ML estimates for materials that may not exist (not simulated directly)

Q: What does ML-r2SCAN+rVV10 with HSE06 band edges give for CdS(100) (F-43m) with an YNiSb(100) (F-43m) overlayer?
A: The valence offset (film less substrate) is 1.97 eV.

Task: estimate the ML-r2SCAN+rVV10 with HSE06 band edges result for Fm-3m CdO(100) on P4/nmm LaOF(001).
Answer: valence offset (film less substrate) 0.35 eV

Task: estimate the ML-r2SCAN+rVV10 with HSE06 band edges result for BaTe3(001) (P-42_1m) with an YF3(101) (Pnma) overlayer.
Answer: valence offset (film less substrate) -5.07 eV

Q: What does ML-r2SCAN+rVV10 with HSE06 band edges give for HfZrO4(101) (P-1) [baddeleyite (-101)] with an In6S7(001) (P2_1/m) overlayer?
A: The valence offset (film less substrate) is 2.72 eV.

Task: estimate the ML-r2SCAN+rVV10 with HSE06 band edges result for KPrO2(10-14) (R-3m) with a Mg2SiO4(010) (Pnma) overlayer (remark: 4f levels left out).
Answer: valence offset (film less substrate) -1.28 eV

Task: estimate the ML-r2SCAN+rVV10 with HSE06 band edges result for K2SO4(010) (Pnma) with a KMgF3(100) (Pm-3m) overlayer.
Answer: valence offset (film less substrate) -1.56 eV

Q: What does ML-r2SCAN+rVV10 with HSE06 band edges give for BaGeF6(11-20) (R-3m) with a LiH(100) (Fm-3m) overlayer?
A: The valence offset (film less substrate) is 5.61 eV.

Q: What does ML-r2SCAN+rVV10 with HSE06 band edges give for Bi2Se3(0001) (R-3m) with a BP(110) (F-43m) overlayer?
A: The valence offset (film less substrate) is -0.02 eV.

Task: estimate the ML-r2SCAN+rVV10 with HSE06 band edges result for LiI(100) (Fm-3m) with a SnSe(100) (Pnma) overlayer.
Answer: valence offset (film less substrate) 1.54 eV

Task: estimate the ML-r2SCAN+rVV10 with HSE06 band edges result for Ibam Ba2ZnSb2(010) on P-6m2 GaSe(0001).
Answer: valence offset (film less substrate) 1.70 eV

Task: estimate the ML-r2SCAN+rVV10 with HSE06 band edges result for P-4m2 InGaP2(001) [zincblende (100)] on Pm-3m CsPbCl3(110).
Answer: valence offset (film less substrate) 0.34 eV

Task: estimate the ML-r2SCAN+rVV10 with HSE06 band edges result for InP(110) (F-43m) with a HfS3(001) (P2_1/m) overlayer.
Answer: valence offset (film less substrate) -1.11 eV